# Learned estimates of DFT results for real and hypothetical materials

TaMo$_3$ intermetallic (Fm$\bar{3}$m) by ML-DFT (r2SCAN) => interband part of Im ε(ω) at a photon energy of 5 eV 20